Surrogate-model predictions

At the ML-estimated HSE06 level, the V$_\text{Ge}$-Ag$_\text{Ge}$ complex in argutite (GeO$_{2}$) shows a binding energy (positive if they attract) (between neutral defects) of 2.04 eV.
At the surrogate HSE06 level, the Ge$_\text{Hf}$-Be$_\text{Zr}$ complex in ordered Hf$_{0.5}$Zr$_{0.5}$O$_{2}$ (No. 7) (atomically ordered alloy) shows a binding energy (positive if they attract) (Be_Zr(-2) + Ge_Hf(-2) → Be_Zr–Ge_Hf(-4)) of -0.06 eV.
At the ML-estimated HSE06 level, the Y$_\text{C}$-Ga$_\text{Si}$ complex in 4H-SiC (No. 186) shows a binding energy (positive if they attract) (Ga_Si(-1) + Y_C(0) → Ga_Si–Y_C(-1)) of 0.45 eV.
At the ML-predicted HSE06 level, the Sn$_\text{Hf}$-Sn$_\text{Hf}$ complex in HfO$_{2}$ (hafnium oxide) (No. 29) shows a binding energy (positive if they attract) (Sn_Hf(0) + Sn_Hf(+1) → Sn_Hf–Sn_Hf(+1)) of 0.14 eV.
According to surrogate HSE06, Ge on Zr's site next to interstitial Cu in monoclinic ZrO2 (P21/c) has a binding energy (positive if they attract) (Ge_Zr(-2) + Cu_i(+1) → Ge_Zr–Cu_i(-1)) of 1.06 eV.
At the estimated HSE06 level, the Bi$_\text{Si}$-B$_\text{Si}$ complex in zinc blende Si$_{0.5}$Ge$_{0.5}$ (atomically ordered alloy) shows a binding energy (positive if they attract) (between neutral defects) of 1.51 eV.
At the ML-estimated HSE06 level, Se on O's site next to Se on O's site in rhombohedral LaAlO3 (R-3c) shows a binding energy (positive if they attract) (between neutral defects) of 0.27 eV.
At the estimated HSE06 level, Mg on Al's site next to W on Al's site in alpha-Al2O3 (R-3c) shows a binding energy (positive if they attract) (Mg_Al(-1) + W_Al(+2) → Mg_Al–W_Al(+1)) of 0.92 eV.
According to ML-predicted HSE06, the O$_\text{i}$-Li$_\text{i}$ complex in beta-Si$_{3}$N$_{4}$ has a binding energy (positive if they attract) (between neutral defects) of 4.04 eV.
At the estimated HSE06 level, the Sr$_\text{Sc}$-Be$_\text{Sc}$ complex in cubic Sc$_{2}$O$_{3}$ shows a binding energy (positive if they attract) (Be_Sc(+1) + Sr_Sc(0) → Be_Sc–Sr_Sc(+1)) of 1.54 eV.
At the ML-estimated HSE06 level, the Si$_\text{In}$-Ba$_\text{In}$ complex in zinc blende InP shows a binding energy (positive if they attract) (Ba_In(+1) + Si_In(+1) → Ba_In–Si_In(+2)) of 0.31 eV.
According to estimated HSE06, the F$_\text{i}$-Si$_\text{Ga}$ complex in monoclinic Ga$_{2}$O$_{3}$ has a binding energy (positive if they attract) (Si_Ga(+1) + F_i(0) → Si_Ga–F_i(+1)) of -0.04 eV.
According to ML-HSE06, Mn on Ga's site next to Mn on Ga's site in wurtzite GaN (P63mc) has a binding energy (positive if they attract) (Fermi level at mid-gap) of 0.56 eV.
At the ML-estimated HSE06 level, Hf on Zn's site next to Hf on Zn's site in zinc-blende ZnS (F-43m) shows a binding energy (positive if they attract) (Hf_Zn(0) + Hf_Zn(+1) → Hf_Zn–Hf_Zn(+1)) of 0.64 eV.
At the ML-estimated HSE06 level, the Y$_\text{Si}$-Ta$_\text{Si}$ complex in zircon-type HfSiO$_{4}$ shows a binding energy (positive if they attract) (Ta_Si(-1) + Y_Si(-1) → Ta_Si–Y_Si(-2)) of 0.02 eV.
At the surrogate HSE06 level, the Sn$_\text{C}$-In$_\text{C}$ complex in diamond (C) shows a binding energy (positive if they attract) (In_C(-1) + Sn_C(0) → In_C–Sn_C(-1)) of -2.12 eV.
At the surrogate HSE06 level, Ge on W's site next to Re on W's site in 2H-WSe2 (P63/mmc) shows a binding energy (positive if they attract) (between neutral defects) of 1.05 eV.
At the surrogate HSE06 level, the Y$_\text{B}$-Sc$_\text{B}$ complex in c-BN shows a binding energy (positive if they attract) (Sc_B(0) + Y_B(0) → Sc_B–Y_B(0)) of 0.1 eV.
At the ML-HSE06 level, the W$_\text{In}$-C$_\text{In}$ complex in bixbyite In$_{2}$O$_{3}$ (No. 206) shows a binding energy (positive if they attract) (C_In(+1) + W_In(+3) + 2 e⁻ → C_In–W_In(+2)) of 0.78 eV.
At the ML-predicted HSE06 level, the Ni$_\text{i}$-In$_\text{Ga}$ complex in zinc blende GaP shows a binding energy (positive if they attract) (between neutral defects) of 0.1 eV.
At the estimated HSE06 level, Ga on N's site next to S on N's site in wurtzite AlN (P63mc) shows a binding energy (positive if they attract) (Ga_N(+3) + S_N(+1) → Ga_N–S_N(+4)) of -1 eV.
At the ML-predicted HSE06 level, a pair made of interstitial vanadium and O-site S in low quartz (SiO$_{2}$) shows a binding energy (positive if they attract) (S_O(0) + vanadium_i(+1) → S_O–vanadium_i(+1)) of 0.33 eV.
According to ML-estimated HSE06, the K$_\text{i}$-F$_\text{i}$ complex in diamond cubic Si (No. 227) has a binding energy (positive if they attract) (F_i(+1) + K_i(+1) → F_i–K_i(+2)) of -0.08 eV.
According to estimated HSE06, Na on Zr's site next to a vacancy of Si in ZrSiO4 (I41/amd) has a binding energy (positive if they attract) (Na_Zr(0) + v_Si(0) → Na_Zr–v_Si(0)) of 1.58 eV.